Machine-learning estimates, not calculations

AlGaN₂(100) [wurtzite (11-20)] covered by TiGa₃(001) by estimated r2SCAN+rVV10 (remark: this method failed a lab check: work of separation) -> work of separation (WoS) 2.89 J/m²
CaTe(100) covered by CoSn(0001) by estimated r2SCAN+rVV10 (remark: this method failed a lab check: work of separation) -> work of separation (WoS) 1.05 J/m²
YbHg(110) covered by ZrTe(10-10) by estimated r2SCAN+rVV10 -> work of separation (WoS) 1.34 J/m²
Fm-3m HfN(100) on Fd-3m ZnAl2S4(100) by estimated r2SCAN+rVV10 (remark: this method failed a lab check: work of separation) -> work of separation (WoS) 1.53 J/m²
P63/mmc CuS(0001) on R-3m Bi2Te3(0001) by estimated r2SCAN+rVV10 (remark: this method failed a lab check: work of separation) -> work of separation (WoS) 0.56 J/m²
cubic La(110) covered by Ru(10-11) by estimated r2SCAN+rVV10 -> work of separation (WoS) 3.72 J/m²
monoclinic Al₂O₃(100) covered by ThN(111) by estimated r2SCAN+rVV10 (remark: this method failed a lab check: work of separation) -> work of separation (WoS) 0.95 J/m²
Sb₂Te(0001) covered by LaRh₂(100) by estimated r2SCAN+rVV10 -> work of separation (WoS) 2.15 J/m²
F-43m InSb(110) on F-43m ZnSe(110) by estimated r2SCAN+rVV10 -> work of separation (WoS) 0.36 J/m²
KErS₂(10-14) covered by Pt(100) by estimated r2SCAN+rVV10 (remark: this method failed a lab check: work of separation) -> work of separation (WoS) 1.74 J/m²
Ce(001) in contact with Ca-ended orthorhombic perovskite-structured CaTiO₃(010) by estimated r2SCAN+rVV10 (remark: this method failed a lab check: a work of adhesion's change between two substrates) -> interfacial cleavage energy 1.31 J/m²
RbMnF₃(100) covered by CrB(010) by estimated r2SCAN+rVV10 (remark: this method failed a lab check: work of separation) -> work of separation (WoS) 2.1 J/m²
Fe(110) in contact with spinel-structured ZnGa₂O₄(001) by estimated r2SCAN+rVV10 (remark: this method failed a lab check: a work of adhesion's change between two substrates) -> interfacial cleavage energy 1.7 J/m²
KHoS₂(10-14) covered by Na(100) by estimated r2SCAN+rVV10 (remark: this method failed a lab check: work of separation) -> work of separation (WoS) 0.67 J/m²
KMgH₃(100) covered by Cr₃C₂(001) by estimated r2SCAN+rVV10 (remark: this method failed a lab check: work of separation) -> work of separation (WoS) 1.12 J/m²
I-43m Pd16S7(110) on I-42m V3S(110) by estimated r2SCAN+rVV10 -> work of separation (WoS) 2.96 J/m²